Neural-network predictions for known or invented materials (not calculations):

ML-DFT (r2SCAN) gives hexagonal Lu3CuO5 (space group P63/mcm, hexagonal) an electronic permittivity of 4.41. ML-r2SCAN+rVV10 gives tetragonal MgTiPt2Sb2 (space group I-42d, tetragonal) a bulk modulus of 132 GPa. ML-DFT (r2SCAN) gives monoclinic SrLa3Sn4Ir4 (space group C2/m, monoclinic) a plasma frequency of 2.62 eV. ML-r2SCAN+rVV10 gives a tetragonal SrO2(001)/t-HfO2(101) junction (remark: this method failed a lab check) a work of separation of 0.84 J/m². ML-DFT (r2SCAN) gives a crystalline Nb3TiC4/amorphous ZrO2 stack, with 7 interfacial O atoms per nm² (remark: a learned potential made the glass) a unrelaxed work of separation of 3.11 J/m². ML-DFT (r2SCAN) gives orthorhombic Pb3Au3In (011) (space group Pnma, orthorhombic) a surface energy of 0.48 J/m2. ML-r2SCAN+rVV10 with HSE06 band edges gives cubic BAs(110) contacted by trigonal ZrTe2(0001) (remark: this method failed a lab check) an electron barrier of 1.32 eV. ML-DFT (r2SCAN) predicts that hexagonal AlCrGaGe (space group P63mc, hexagonal) has a bulk modulus of 82 GPa. ML-r2SCAN+rVV10 with HSE06 band edges gives a Ti2CCl2 contact to 1L-TiS3 (remark: this method failed a lab check) an electron barrier of 0.33 eV. ML-r2SCAN with hybrid band edges gives amorphous In2O3 on InGaAs2 (remark: a learned potential made the glass; this method failed a lab check) an electron barrier of -0.59 eV. ML-r2SCAN+rVV10 predicts that Cs3K7BaSb4 (space group P63/mmc) has a mean lattice thermal conductivity with one isotope of each element at 300 K by the Boltzmann equation in r2SCAN of 0.44 W/(m K). ML-DFT (r2SCAN) predicts that Cr as a dilute alloying solute in hexagonal Al (aluminum) (space group P63/mmc, hexagonal) has a heat of solution from its element of -0.23 eV. ML-r2SCAN with HSE06 band edges gives Cr on Er's site in ErBi2O4Cl (space group P4/mmm) (in the growth that favours it most) (remark: further charges may be stable) a formation energy with Fermi level in mid gap of 1.50 eV. ML-DFT (r2SCAN) predicts that a Ca3V/amorphous HfO2 stack, with 2 interfacial O atoms per nm² (remark: a learned potential made the glass) has a unrelaxed work of separation of 3.17 J/m². ML-r2SCAN with HSE06 band edges predicts that the Zr2Si/GaN(000-1) interface (remark: this method failed a lab check) has an electron barrier of 0.79 eV. ML-r2SCAN+rVV10 predicts that a (201) slab of tetragonal ScAs (scandium arsenide) (space group P4/mbm, tetragonal) has a work function of 4.29 eV.